compound & space group & theory & plasma energy [eV] \\
\hline
NiRhPdAl & F-43m & ML-DFT-r2SCAN & 4.23 \\